{"formula": "largely disordered Zn3Ca on a-ZrO2", "xc": "ML-r²SCAN", "remark": "a learned potential made the glass", "unrelaxed work of separation [J/m²]": 2.6}
{"formula": "monoclinic Li3O8PRb2Se", "sg": "Pc", "xc": "ML-r²SCAN", "electronic permittivity": 2.4}
{"formula": "Pd in Ru at 550 K", "xc": "ML-r²SCAN", "free energy of segregation to grain boundaries [eV]": -0.4}
{"formula": "monoclinic CsMnF4·H2O (10-1) surface", "sg": "C2/c", "case": "from the bulk band edges", "xc": "ML-r2SCAN+U", "ionization potential [eV]": 6.1}
{"formula": "amorphous Hf43La42Ni15 oxide", "xc": "ML-r2SCAN+rVV10", "remark": "a learned potential made the glass", "Young's modulus [GPa]": 105}
{"formula": "tetragonal barium tantalum oxide Ba2TaO4 (001) surface", "sg": "I4/mmm", "xc": "an ML model of the study of adsorption in HSE06 (starting from r2SCAN+rVV10's structures)", "adsorption energy of CO by HSE06 [eV]": -0.7}
{"formula": "amorphous W0.43Al0.4Si0.17O0.77N0.98", "xc": "ML-r2SCAN+rVV10", "remark": "a learned potential made the glass", "formation energy [eV/atom]": -1.7}
{"formula": "rhombohedral sodium vanadium nitride Na2V6N7", "sg": "R-3m", "xc": "ML-r2SCAN+rVV10", "estimated band gap [eV]": 0.0}
{"formula": "amorphous Y94La6 oxide", "xc": "ML-r2SCAN with HSE06's shift", "remark": "a learned potential made the glass; this method failed a lab check", "estimated Tauc gap [eV]": 5.2}
{"formula": "a-Sn0.7Hf0.3O2 gate dielectric on 4H-SiC", "xc": "ML-r2SCAN with hybrid band edges", "remark": "a learned potential made the glass; this method failed a lab check", "electron barrier [eV]": -1.3}
{"formula": "Ba2In", "sg": "Pnma", "case": "(100) surface", "xc": "ML-r²SCAN", "work function [eV]": 2.1}
{"formula": "triclinic strontium lanthanum niobium nitride SrLa8Nb7N16 (110) surface", "sg": "P1", "xc": "ML-r²SCAN", "surface energy [J/m²]": 1.2}